Learned estimates of DFT results for real and hypothetical materials (not simulated directly).

| Compound | Symmetry | Functional | Interband ε2 (5 eV) |
|---|---|---|---|
| BiPd5Si | P4/mmm, #123 | ML-r2SCAN | 6.44 |
| Si3Sr4Zn | Pmm2, #25 | ML-r2SCAN | 5.78 |
| P2PdPt4 | P4/mmm, #123 | ML-r2SCAN | 8.23 |
| AgIr3Sc2 | Cmmm, #65 | ML-r2SCAN | 12.4 |
| Sc3Pt2Ge4 | Pm | ML-r2SCAN | 9.9 |
| CuGa3Sr2V4 | P-4m2, #115 | ML-r2SCAN | 5.90 |
| AgAl2BaZn | I4mm, #107 | ML-r2SCAN | 4.27 |
| ScSn4Y5 | P4/mmm, #123 | ML-r2SCAN | 8.25 |
| CaPd2In | Pnma | ML-r2SCAN | 4.33 |
| ZrTiZn | P4/mmm | ML-r2SCAN | 6.76 |
| Cu6GaGd3Ge9Zr5 | P63/mcm, #193 | ML-r2SCAN | 11.6 |
| AlPdYb | Pnma, #62 | ML-r2SCAN | 5.21 |
| IrMn2Se | Fm-3m, #225 | ML-r2SCAN | 8.6 |
| Ag2IrTi2 | I4/mmm, #139 | ML-r2SCAN | 9.9 |
| AuIn2Pt5 | Pbam, #55 | ML-r2SCAN | 6.27 |
| Cu4GdHfTi2 | P-4m2, #115 | ML-r2SCAN | 9.2 |